Surrogate-model predictions

1. Zr2Ni(211)/NiAl(110) stack: estimated r2SCAN+rVV10 work of separation 3.41 J/m²
2. ThSe(100)/Zn(0001) stack: estimated r2SCAN+rVV10 work of separation 1.26 J/m²